Calculated results with some random noise added

Calculations on Ca at a site normally held by Hf and Sc substituting for Hf on neighbouring sites in monoclinic HfO2 with approximate HSE06 (remark: the host may rearrange around Ca_Hf–Sc_Hf(-1)) yield a transition level below conduction band (-1/-3) of 4.11 eV. Calculations on a complex of one Zn atom in place of a host Al atom and one Ge atom in place of a host Al atom at nearest-neighbour separation in α-Al2O3 with approximate HSE06 yield a +2/+1 level below the conduction band minimum of 7.63 eV.